Task: estimate the ML-r2SCAN result for a ScRh/Ge(110) Schottky junction.
Answer: interface energy 0.46 J/m²

Task: estimate the ML-r2SCAN result for a NbZn3/Ga2AsSb(110) Schottky junction.
Answer: interface energy 0.93 J/m²

Task: estimate the ML-r2SCAN result for a MoB/AlN(0001) Schottky junction.
Answer: interface energy 3.04 J/m²

Task: estimate the ML-r2SCAN result for a VN/H-terminated diamond(111) Schottky junction.
Answer: interface energy 0.35 J/m²

Q: What does ML-r2SCAN give for a ZrGe/InAs(001) Schottky junction?
A: The interface energy is 0.36 J/m².

Task: estimate the ML-r2SCAN result for a ZrIr3/GaAs(110) Schottky junction.
Answer: interface energy 0.62 J/m²

Task: estimate the ML-r2SCAN result for a TaNi3/c-BN(110) Schottky junction.
Answer: interface energy 3.89 J/m²

Q: What does ML-r2SCAN give for a Bi/InGaAs2(001) Schottky junction?
A: The interface energy is 0.55 J/m².

Q: What does ML-r2SCAN give for HfGa3 on AlGaN2(0001)?
A: The interface energy is 0.84 J/m².

Q: What does ML-r2SCAN give for a TiH2/InAlP2(110) Schottky junction?
A: The interface energy is 0.82 J/m².

Task: estimate the ML-r2SCAN result for a WRh3/Si(110) Schottky junction, with segregated Hf.
Answer: interface energy -0.92 J/m²

Q: What does ML-r2SCAN give for a HfNi2Ga/Si(111) Schottky junction, with segregated Se?
A: The interface energy is 0.01 J/m².